Every entry in this file is a machine-learned estimate of what the listed functional would return, not a calculated or measured result. Some random noise has been added.

For reference, the estimated r2SCAN+rVV10 relaxed film-substrate work of separation for Ni(001) in contact with bixbyite-type In2O3(110) across an interface containing S impurities at 1.1e15 cm⁻² (remark: this method failed a lab check: a work of adhesion's change between two substrates) is about 0.6 J/m².
Applied to the interface between Ru(0001) and MgGa2O4(001) containing 5.8 B atoms per square nanometre (remark: this method failed a lab check: a work of adhesion's change between two substrates), estimated r2SCAN+rVV10 gives the film-substrate work of separation (including relaxation, with the impurity remaining on the surface where it is more stable) as 1.9 J/m².
For a system consisting of Pb(001) on TaSi2(10-11) with 13.5 atoms/nm² of Mg where the two meet (remark: this method has passed no lab check, and failed one on pairs that react), the estimated r2SCAN+rVV10 relaxed adhesion energy (work per area to split the interface, minimized over which surface keeps the impurity) is 1.3 J/m².
For reference, the estimated DFT-r2SCAN work of adhesion (energy per area to part the interface into relaxed surfaces, leaving the impurity where the energy is lower) for the Cr(110)/Pd2Si(11-21) interface after the addition of 0.56 ML of H (remark: not checked against measurements) is 2.5 J/m².
For Cr(110) in contact with TiSi-terminated Ti5Si3(10-11) across an interface containing B at 1/3 monolayer coverage (remark: not checked against measurements), the estimated DFT-r2SCAN work of adhesion (energy per area to part the interface into relaxed surfaces, leaving the impurity where the energy is lower) is 4.5 J/m².
In the estimated r2SCAN+rVV10 description of the Sb(0001)/YB6(111) interface with N at 6.1 atoms per nm² (remark: this method has passed no lab check, and failed one on pairs that react), the relaxed interfacial work of separation is 0.6 J/m².
The estimated r2SCAN+rVV10 number for the relaxed adhesion energy (work per area to split the interface, minimized over which surface keeps the impurity) of CuAu(101) deposited over 1.2e15 atoms/cm² of F on WO3(001) (remark: this method failed a lab check: a work of adhesion's change between two substrates) is about 0.6 J/m².
Note that the estimated DFT-r2SCAN relaxed separation work for the Pb(111)/NaCl(001) junction incorporating 5.6e14 P atoms per square centimetre (remark: not checked against measurements) is about 0.1 J/m².
The estimated r2SCAN+rVV10 data give the film-substrate work of separation (including relaxation, with the impurity remaining on the surface where it is more stable) for a film of Be(0001) on YB2(10-11) with an amount of B equivalent to 1/4 ML at the interface (remark: this method has passed no lab check, and failed one on pairs that react) as 2.4 J/m².
With estimated r2SCAN+rVV10, the film-substrate work of separation (including relaxation, with the impurity remaining on the surface where it is more stable) for Pt(111) on CaF2(111) with S at 0.62 monolayer coverage trapped beneath the film (remark: this method failed a lab check: a work of adhesion's change between two substrates) is about 0.2 J/m².
For Zn(0001) deposited over 0.36 ML of O on NbB(111) (remark: not checked against measurements), the relaxed adhesion energy (work per area to split the interface, minimized over which surface keeps the impurity) at the estimated DFT-r2SCAN level of theory is about 0.8 J/m².
What does estimated r2SCAN+rVV10 give for the interfacial work of separation (both surfaces relaxed, impurity retained by the one that binds it more strongly) of the TiN(001)-on-polar orthorhombic hafnia-type ZrO2(100) interface carrying 4.7e14 N atoms per square centimetre (remark: this method failed a lab check: a work of adhesion's change between two substrates)? 2.23 J/m².
If estimated r2SCAN+rVV10 is used for TiN(001) coated with Pd(111), with 9.0 F atoms per square nanometre at the boundary (remark: this method has passed no lab check, and failed one on pairs that react), the resulting relaxed film-substrate work of separation is 0.9 J/m².
In the estimated DFT-r2SCAN description of the interface between Mo(110) and Sr-terminated SrHfO3(010) containing a sheet density of 3.0e14 Zr atoms per cm² (remark: not checked against measurements), the work of separation after relaxation is 1.3 J/m².
We consider La(111) on B-terminated Ta2B(001) with S at 4.75 monolayer coverage between them (remark: this method has passed no lab check, and failed one on pairs that react), for which the estimated r2SCAN+rVV10 relaxed separation energy per unit area is 0.6 J/m².
[estimated DFT-r2SCAN] The interfacial work of separation (both surfaces relaxed, impurity retained by the one that binds it more strongly) for the Sr(111)/N-terminated Ta2N(-12-11) boundary decorated with an amount of S equivalent to 1.71 ML (remark: not checked against measurements) is 0.9 J/m².
Note that the estimated r2SCAN+rVV10 separation energy per unit area (after relaxation, impurity kept on the side that minimizes the energy) for the Co(0001)/Ta3N5(011) stack with H at 0.57 monolayer coverage between the layers (remark: this method failed its lab check) is about 1.19 J/m².
Turning to Pt(001) in contact with SrMoO4(112) across an interface containing N impurities at 9.3e14 cm⁻² (remark: not checked against measurements), the estimated DFT-r2SCAN relaxed separation energy per unit area amounts to about 0.0 J/m².
